Rough figures, taken from calculations and perturbed at random

## sinoite (Si2N2O), C dopant on a N site next to a vacancy on the O sublattice
approximate hybrid DFT (HSE06) results
binding energy (positive if they attract) (C_N(-1) + v_O(-1) → C_N–v_O(-2)): -0.8 eV

## MgO (space group Fm-3m), vacancy of Mg next to interstitial H
approximate hybrid DFT (HSE06) results
binding energy (positive if they attract) (Fermi level at mid-gap): 2.8 eV

## zinc-blende ZnS (space group F-43m), Ag on Zn's site next to a vacancy of Zn
approximate hybrid DFT (HSE06) results
remark: Ag_Zn–v_Zn(+1) can rearrange into a lower defect; the host may rearrange around Ag_Zn–v_Zn(+1); Ag_Zn–v_Zn can rearrange into a lower defect; the host may rearrange around v_Zn(+1)
binding energy (positive if they attract) (Ag_Zn(0) + v_Zn(+1) → Ag_Zn–v_Zn(+1)): 0.67 eV

## Si, substitutional C next to a Ni interstitial defect
approximate hybrid DFT (HSE06) results
binding energy (positive if they attract) (Fermi level at mid-gap): 0.28 eV

## θ-Al2O3 (space group C2/m, no. 12), Ga dopant on an Al site next to a Hf dopant on an Al site
approximate hybrid DFT (HSE06) results
binding energy (positive if they attract) (between neutral defects): 0.97 eV

## quartz (SiO2) (space group P3_221, no. 154), B dopant on a Si site next to a C dopant on an O site
approximate hybrid DFT (HSE06) results
binding energy (positive if they attract) (B_Si(-1) + C_O(0) → B_Si–C_O(-1)): 0.55 eV

## AlN, Ge dopant on an Al site next to a Sc dopant on an Al site
approximate hybrid DFT (HSE06) results
remark: some electrons of Ge_Al–Sc_Al(-2) may be the host's own
binding energy (positive if they attract) (Ge_Al(-1) + Sc_Al(0) + e⁻ → Ge_Al–Sc_Al(-2)): 0.35 eV

## HfSiO4 (space group I41/amd), Al on Si's site next to B on Si's site
approximate hybrid DFT (HSE06) results
remark: Al_Si–B_Si can rearrange into a lower defect
binding energy (positive if they attract) (Fermi level at the conduction band's bottom): -0.08 eV

## quartz-type GeO2, Y dopant on a Ge site next to an Y dopant on a Ge site
approximate hybrid DFT (HSE06) results
remark: Y_Ge–Y_Ge(-2) has rearranged away from the named sites; Y_Ge can rearrange into a lower defect
binding energy (positive if they attract) (Y_Ge(-1) + Y_Ge(-1) → Y_Ge–Y_Ge(-2)): 0.37 eV

## β-Ga2O3, C dopant on an O site next to a H interstitial defect
approximate hybrid DFT (HSE06) results
remark: the host may rearrange around C_O(+2)
binding energy (positive if they attract) (C_O(+2) + H_i(+1) → C_O–H_i(+3)): 0.1 eV

## anatase (TiO2), Al dopant on a Ti site next to a H interstitial defect
approximate hybrid DFT (HSE06) results
binding energy (positive if they attract) (between neutral defects): 3.57 eV

## wurtzite GaN (space group P63mc), F on N's site next to F on N's site
approximate hybrid DFT (HSE06) results
binding energy (positive if they attract) (Fermi level at the conduction band's bottom): 1.39 eV

## 2H-MoS2 (space group P6_3/mmc, no. 194), F dopant on a S site next to a Re dopant on a Mo site
approximate hybrid DFT (HSE06) results
remark: the donor level of Re_Mo is probably too deep
binding energy (positive if they attract) (F_S(-1) + Re_Mo(0) → F_S–Re_Mo(-1)): 0.46 eV

## rhombohedral AlLaO3 (space group R-3c, no. 167), Ca dopant on a La site next to a Ca dopant on a La site
approximate hybrid DFT (HSE06) results
binding energy (positive if they attract) (Ca_La(-1) + Ca_La(0) → Ca_La–Ca_La(-1)): -0.01 eV

## ZnO, Al dopant on a Zn site next to a H interstitial defect
approximate hybrid DFT (HSE06) results
binding energy (positive if they attract) (Fermi level at the conduction band's bottom): -0.46 eV

## ZnTe, N dopant on a Te site next to a N dopant on a Te site
approximate hybrid DFT (HSE06) results
binding energy (positive if they attract) (N_Te(-1) + N_Te(-1) → N_Te–N_Te(-2)): -0.71 eV